The ML-estimated energy of formation of LaGa1.98Si0.02 equals -0.72 eV/atom.
The ML-estimated energy of formation of Cs2LaKCl6 (space group Fm-3m) equals -2.45 eV/atom.